ML-r²SCAN+rVV10 with HSE06 band edges predicts that a Mg_Dy center in DyKS2 [R-3m] (remark: further charges may be stable; 4f levels left out) has an ε(0/1-) − Ev of 0.59 eV.
ML-r²SCAN+rVV10 predicts that ReCs2At3I2F [I4mm] has an effective mass of electrons of 6.3 mₑ.
ML-r²SCAN+rVV10 gives the (01-12) surface of InGe2As2 [R-3m] a vacuum work function of 4.56 eV.
ML-r²SCAN gives CoPbOS [Cmcm] (temperature: 300 K) an isotopically pure lattice thermal conductivity of 1.96 W m⁻¹ K⁻¹.
ML-HSE06 with spin–orbit coupling gives In0.375Al0.4375Ga0.1875P/AlP0.6875Sb0.3125 on GaAs0.875P0.125(001) (remark: this method failed a lab check) a conduction band discontinuity ΔEc (positive if higher in AlP0.6875Sb0.3125) of -0.17 eV.
ML-r²SCAN+rVV10 gives a hexagonal ZnS(0001)B [4H polytype]/tetragonal KInTe2(100) junction (remark: this method failed a lab check) an ideal work of separation (W_sep) of 0.48 J m-2.
ML-r²SCAN with hybrid band edges gives a-Ta0.9Sr0.1O2.35 in contact with 4H-SiC (remark: a learned potential made the glass; this method failed a lab check) a conduction-edge offset (barrier for electrons) of 0.34 eV.
ML-r²SCAN+rVV10 gives amorphous Sb55B45 oxynitride with 6% N (remark: a learned potential made the glass) a density of 4.57 g cm⁻³.